# Surrogate-model predictions for materials that may not exist (not first-principles results)

ML-DFT-r2SCAN run on Nd3InO6 (space group Cmc21), at 300 K finished: isotopically pure lattice thermal conductivity = 4.1 W/(m K)
ML-DFT-r2SCAN run on Ho3Sc6TiO18 (space group Cm, #8), temperature: 300 finished: mean lattice thermal conductivity with one isotope of each element at 300 K by the Boltzmann equation in r2SCAN = 5.8 W/(m K)
ML-DFT-r2SCAN run on InSbF6 (space group R-3, #148), at T = 300 K finished: isotopically pure lattice thermal conductivity = 0.65 W/(m K)
ML-DFT-r2SCAN run on Nd2P3HO7 (space group P6_3/m, #176), temperature: 300 finished: mean lattice thermal conductivity with one isotope of each element at 300 K by the Boltzmann equation in r2SCAN = 2.47 W/(m K)
ML-r2SCAN+rVV10 run on Li2MgPb3I10 (space group C2/m, #12), at T = 300 K finished: isotopically pure lattice thermal conductivity = 0.45 W/(m K)
ML-DFT-r2SCAN run on ZnHfF6 (space group Fm-3m, #225), temperature: 300 finished: mean lattice thermal conductivity with one isotope of each element at 300 K by the Boltzmann equation in r2SCAN = 3.11 W/(m K)
ML-r2SCAN+rVV10 run on VAgMoAs12S13 (space group Cmcm, #63), temperature: 300 finished: mean lattice thermal conductivity with one isotope of each element at 300 K by the Boltzmann equation in r2SCAN = 1.39 W/(m K)
ML-r2SCAN+rVV10 run on NaBiSb4 (space group Pnma, #62), temperature: 300 finished: mean lattice thermal conductivity with one isotope of each element at 300 K by the Boltzmann equation in r2SCAN = 0.73 W/(m K)
ML-DFT-r2SCAN run on Ca3N2 (space group P63/mmc), temperature: 300 finished: mean lattice thermal conductivity with one isotope of each element at 300 K by the Boltzmann equation in r2SCAN = 4.9 W/(m K)
ML-DFT-r2SCAN run on Sn3SeS2 (space group Cmc21), temperature: 300 finished: mean lattice thermal conductivity with one isotope of each element at 300 K by the Boltzmann equation in r2SCAN = 1.56 W/(m K)
ML-DFT-r2SCAN run on Li3AcP2 (space group P-3m1, #164), temperature: 300 finished: mean lattice thermal conductivity with one isotope of each element at 300 K by the Boltzmann equation in r2SCAN = 2.81 W/(m K)
ML-DFT-r2SCAN run on SrLa2Te4 (space group I-42d) finished: mean lattice thermal conductivity with one isotope of each element at 300 K by the Boltzmann equation in r2SCAN = 1.04 W/(m K)
ML-DFT-r2SCAN run on InAlSi2S6 (space group P1) finished: mean lattice thermal conductivity with one isotope of each element at 300 K by the Boltzmann equation in r2SCAN = 1.61 W/(m K)
ML-r2SCAN+U+rVV10 run on FeBe2(LaO3)2 (space group P3m1, #156), at T = 300 K finished: isotopically pure lattice thermal conductivity = 2.88 W/(m K)
ML-DFT-r2SCAN run on ZnAl4Sb4Se (space group R3m, #160), at T = 300 K finished: isotopically pure lattice thermal conductivity = 15.0 W/(m K)
ML-r2SCAN+rVV10 run on CsCaYIn2S6 (space group C2/c, #15), temperature: 300 finished: mean lattice thermal conductivity with one isotope of each element at 300 K by the Boltzmann equation in r2SCAN = 1.33 W/(m K)
ML-DFT-r2SCAN run on Ca2SnGeN4 (space group Pnnm) finished: mean lattice thermal conductivity with one isotope of each element at 300 K by the Boltzmann equation in r2SCAN = 10.3 W/(m K)
ML-r2SCAN+rVV10 run on Tl3Ca2PaS6 (space group C2/m, #12), at T = 300 K finished: isotopically pure lattice thermal conductivity = 1.22 W/(m K)
ML-r2SCAN+rVV10 run on AlCd2Ga3As2S5 (space group C2/c, #15) finished: mean lattice thermal conductivity with one isotope of each element at 300 K by the Boltzmann equation in r2SCAN = 5.6 W/(m K)
ML-DFT-r2SCAN run on CuLaS2 (space group C2/m, #12), at T = 300 K finished: isotopically pure lattice thermal conductivity = 2.11 W/(m K)
ML-DFT-r2SCAN run on Rb2KAlO3 (space group C2/m, #12), at T = 300 K finished: isotopically pure lattice thermal conductivity = 1.23 W/(m K)
ML-DFT-r2SCAN run on K2MgHgF6 (space group Fm-3m, #225), at T = 300 K finished: isotopically pure lattice thermal conductivity = 1.37 W/(m K)
ML-r2SCAN+D4 run on PtO2 (space group P6_3/mmc, #194), temperature: 300 finished: mean lattice thermal conductivity with one isotope of each element at 300 K by the Boltzmann equation in r2SCAN = 212 W/(m K)
ML-DFT-r2SCAN run on La2TiSnO7 (space group Fd-3m), at 300 K finished: isotopically pure lattice thermal conductivity = 4.1 W/(m K)